Estimates for ideal, clean interfaces

Formula, Theory, Remark, Work of separation [J/m²]
CoSi (100) on top of CdO (100), estimated r2SCAN+rVV10, this method failed a lab check: work of separation, 1.48
V3Sb (110) on top of LaPb3 (110), estimated r2SCAN+rVV10, -, 3.07
V3Si (111) on top of Sn (100), estimated r2SCAN+rVV10, -, 2.94
HgIn (10-14) on top of NiAs (10-10), estimated r2SCAN+rVV10, -, 1.52
Pm-3m HfRu(110) on Pm-3m TiIr3(100), estimated r2SCAN+rVV10, -, 5.26
Pm-3m Sc3InN(111) on P21/c Co2Al9(101), estimated r2SCAN+rVV10, -, 3.08
WC (10-10) on top of cubic CdS (110), estimated r2SCAN+rVV10, this method failed a lab check: work of separation, 1.07
Cr5B3 (001) on top of Cr3C2 (001), estimated r2SCAN+rVV10, -, 6.4
hexagonal La (0001) on top of HfB2 (0001), estimated r2SCAN+rVV10, -, 4.21
Nb (110) on top of Ga2Te5 (100), estimated r2SCAN+rVV10, this method failed a lab check: work of separation, 2.28
Ti3AlC (100) on top of Si2N2O (010), estimated r2SCAN+rVV10, this method failed a lab check: work of separation, 2.47
I41/a BaWO4(101) on Ama2 Sr2SnS4(100), estimated r2SCAN+rVV10, -, 0.53
CaS (100) on top of Li2Se (110), estimated r2SCAN+rVV10, -, 0.8
F-43m YPtSb(110) on Pnma Sb2Se3(100), estimated r2SCAN+rVV10, -, 0.93
Si3N4 (0001) (α-silicon nitride type)/Ce (001) interface, estimated r2SCAN+rVV10, this method failed its lab check, 2.99
Ni3C (01-12) on top of Zr2Ni (110), estimated r2SCAN+rVV10, -, 4.98